Estimated by a model fitted to DFT

According to ML-estimated HSE06, a vacant Si site in the first coordination shell of Cu on the C sublattice in 4H-SiC has a E_B (neutral) of 4.12 eV.
At the estimated HSE06 level, the La_Hf-Ni_i complex in baddeleyite-type HfO2 shows a fixed-charge binding energy (q = +2) of 1.02 eV.
According to ML-estimated HSE06, a Ge_Ga substitution next to a Be_i interstitial in wurtzite GaN has a binding energy when E_F lies at the valence band's top of -1.04 eV.